# ML estimates for known or invented materials

Within ML-r²SCAN+rVV10, a-Zn<sub>0.85</sub>In<sub>0.15</sub>O<sub>1.07</sub> (remark: a learned potential made the glass) is found to have a density of 5.80 g/cm3.
triclinic CaThAl<sub>3</sub>F<sub>15</sub> (space group P-1) was studied in ML-r2SCAN, where its predicted bandgap energy equals 7.38 eV.
monoclinic Ra<sub>7</sub>W<sub>4</sub>O<sub>19</sub> (space group C2/m) was studied in ML-r2SCAN, where its compression modulus equals 90 GPa.
Within ML-HSE06, on the structure from r²SCAN+U, tetragonal Sr<sub>2</sub>NiTeO<sub>6</sub> (space group I4/m) is found to have a high-frequency relative permittivity of 3.80.